Neural-network predictions for real and hypothetical materials (not calculations)

Formula & Symmetry & Theory & Estimated E_gap [eV] \\
\hline
CsTlTcBr₆ & P3̄1c & ML-HSE & 2.5 \\
K2MgCoF6 & R-3m & ML-HSE & 5.1 \\
BeHPdBr₂F & P2₁/c & ML-HSE06+D3 & 2.4 \\
Ba₃Mg₂O₆ & P3̄ & ML-HSE & 3.6 \\
SrSn2O3 & Pnma & ML-DD-r2SCANH with spin-orbit coupling & 2.7 \\
Mg₆Ti₂Ni₄Ge₃O₂₀ & P1̄ & ML-HSE & 4.0 \\
CuMg₃₁O₃₂ & Pm3̄m & ML-HSE & 3.2 \\
As₂O₄(SO₄) & P1̄ & ML-HSE & 3.8 \\
NaZr6C2 & R-3m & ML-HSE & 0.0 \\
SrCaTeSe & Pmm2 & ML-HSE & 2.4 \\
Cs3RbAu6S5 & P31m & ML-HSE & 3.2 \\
Ba2CaTaO6 & C2/m & ML-HSE & 0.0 \\
HgBeSe₂ & P3₁21 & ML-HSE & 2.1 \\
Cd₃SiS & Imma & ML-GW (G0W0 from r2SCAN) & 0.7 \\
NaZn₃GaS₅ & P2₁2₁2₁ & ML-evGW0 & 4.1 \\
Si₂(RuN₂)N₂ & Aea2 & ML-DD-r2SCANH & 2.1 \\
TaV₄BPt₂S₁₃ & P3m1 & ML-HSE & 0.3 \\
Cs₈La₁₀N₂O₁₇ & P1̄ & an ML model of an optimally tuned hybrid with spin-orbit coupling & 2.8 \\
copper molybdate (CuMoO₄) & Cmmm & ML-HSE & 1.7 \\
BiTeO(PO₄) & P2₁/c & ML-HSE & 4.6 \\
Ca₂Ni₄Sb₃As & P4̄m2 & ML-HSE & 0.0 \\
YMg₉Cd₃As₉ & P1 & ML-DD-r2SCANH with spin-orbit coupling & 1.7 \\
Zn₅O₄I₂ & Cm & ML-DD-RSH-CAM with spin-orbit coupling & 3.2 \\
AlTi2O4 & I-4 & ML-HSE & 1.1 \\